Properties predicted by machine learning (not simulated directly)

ML-DFT-r2SCAN gives Au3Cu2Ga6Al (P21, No. 4) a bare plasma frequency ωpl of 5.4 eV.
ML-DFT-r2SCAN gives AuPt4Ti5 (P4/mmm, No. 123) a bare plasma frequency ωpl of 4.7 eV.
ML-DFT-r2SCAN predicts that CoZrGeP (P4/nmm, No. 129) has a bare plasma frequency ωpl of 3.7 eV.
ML-DFT-r2SCAN predicts that RhZrGe2 (P4/nmm, No. 129) has a bare plasma frequency ωpl of 4.1 eV.
ML-DFT-r2SCAN gives Dy5Tl3 (P63/mcm) a bare plasma frequency ωpl of 1.8 eV.
ML-DFT-r2SCAN predicts that ZnIr9Fe2 (P4/mmm, No. 123) has a bare plasma frequency ωpl of 3.9 eV.
ML-DFT-r2SCAN predicts that KTa2SnSb12Ir4 (Amm2, No. 38) has a bare plasma frequency ωpl of 2.1 eV.
ML-DFT-r2SCAN predicts that Mn2Ag3Hf (C2/m, No. 12) has a bare plasma frequency ωpl of 2.8 eV.
ML-DFT-r2SCAN predicts that FeRhY (Pnma, No. 62) has a ħω_p (r²SCAN) of 2.8 eV.
ML-DFT-r2SCAN predicts that YPtCuAg2 (P4/nmm) has a bare plasma frequency ωpl of 4.8 eV.
ML-DFT-r2SCAN predicts that Al7Si3C4 (Pmm2, No. 25) has a bare plasma frequency ωpl of 3.8 eV.
ML-r2SCAN+U+rVV10 gives NiCu2Mn6S18 (P-31m, No. 162) a bare plasma frequency ωpl of 1.8 eV.
ML-DFT-r2SCAN predicts that Re2SbO6 (C2/c, No. 15) has a ħω_p (r²SCAN) of 2.3 eV.
ML-DFT-r2SCAN gives Ir9Zn7Nb3Sc2 (P21/c, No. 14) a bare plasma frequency ωpl of 2.9 eV.
ML-DFT-r2SCAN predicts that Al3Pt4Y2 (Cmce, No. 64) has a bare plasma frequency ωpl of 3.2 eV.
ML-DFT-r2SCAN gives AlNbPt4La2 (P-3m1, No. 164) a bare plasma frequency ωpl of 3.8 eV.
ML-DFT-r2SCAN gives Mg3ZrMn6Ge6Pd4 (P2/m, No. 10) a bare plasma frequency ωpl of 2.5 eV.
ML-DFT-r2SCAN gives In2Au3Ba8 (Cmmm, No. 65) a bare plasma frequency ωpl of 1.9 eV.
ML-DFT-r2SCAN gives ZnGaPdCa2 (P21/m, No. 11) a bare plasma frequency ωpl of 3.6 eV.
ML-DFT-r2SCAN predicts that CsAuZn2Ga (Imm2) has a bare plasma frequency ωpl of 4.6 eV.
ML-r2SCAN+rVV10 predicts that Ag2Cd3Al (P63/mmc) has a bare plasma frequency ωpl of 6.3 eV.
ML-r2SCAN+rVV10 predicts that LaInAg (F-43m, No. 216) has a bare plasma frequency ωpl of 3.9 eV.
ML-r2SCAN, from the Fermi surface predicts that SbO2 (P42/mnm, No. 136) has an average plasma frequency of 4.2 eV.
ML-DFT-r2SCAN gives Ag4NiIn2Ca5 (R3m, No. 160) a bare plasma frequency ωpl of 3.5 eV.